Properties predicted by machine learning (not first-principles results).

Ru₂MgAs₆ (Pca2₁); ML-r2SCAN; predicted energy band gap: 0.48 eV
Ni with V in solid solution (500 K); ML-r2SCAN; grain boundary segregation free energy: -0.19 eV
ordered Cd₀.₇₅Mg₀.₂₅S (P4̄3m), antisite S on the Mg sublattice; ML-HSE06 (remark: further charges may be stable); E(0/+1) - E_VBM: 1.00 eV
Ta4Fe15Si13 (Pm), (100) surface; ML-r2SCAN; E_surf: 1.99 J m-2
CaLa3Pt8 (R3m); ML-r2SCAN; plasma energy ħω_p: 3.31 eV
diamond(110)–Ti₂N interface; ML-r²SCAN with HSE06 band edges (remark: this method failed a lab check); n-type Schottky barrier height: 4.34 eV
amorphous As33Ga10S52Te5; an ML model of a learned potential; volumetric mass density: 3.43 g cm⁻³
cubic Nb₃Pt(110) with a cubic LiTl(110) overlayer, coincidence cell 4; ML-r²SCAN+rVV10 (remark: this method failed a lab check); work per unit area to separate the interface into two free surfaces: 2.51 J m-2
amorphous Ge9Ga8Te83; an ML model of a learned potential; volumetric mass density: 5.50 g cm⁻³
Ba₃Cu₂Zn₄ (P6̄m2); ML-r2SCAN; resistivity ρ at 300 K: 42.1 micro-ohm cm
BiPt/a-HfO₂ interface; ML-r2SCAN (remark: a learned potential made the glass); unrelaxed W_ad: 0.23 J m-2
Ta₂NbV (P4/mmm); ML-r2SCAN; rigidity modulus: 56 GPa